Surrogate-model predictions for materials that may not exist (not simulated directly):

Compound	Symmetry	Case	Theory	Remark	Result
Ni7Si4	P-3c1	-	ML-DFT (r2SCAN)	-	shear modulus 62 GPa
Rb3BAs2	C2/c	H(i) center	ML-DD-RSH-CAM	further charges may be stable	trap level Et − Ev (-/0) 1.64 eV
CaYS2	Fd-3m	-	ML-DFT (r2SCAN)	-	predicted Eg 0.00 eV
non-crystalline Ge53Sb16Te18Se13	-	-	ML-r²SCAN+D3	a learned potential made the glass	energy of formation (E_form) 0.01 eV/atom
a-W81Si19	-	-	ML-DFT (r2SCAN)	a learned potential made the glass	mass density 16.38 g/cm3
RbP4N7	Pnma	-	ML-hybrid DFT (HSE06)	-	ε∞ 3.78
Mn2Nb6Ga3Se4S12	P6322	-	ML-DFT (r2SCAN)	-	predicted Eg 0.17 eV
Ta2SbO7	R-3	-	ML-DFT (r2SCAN)	-	shear modulus 68 GPa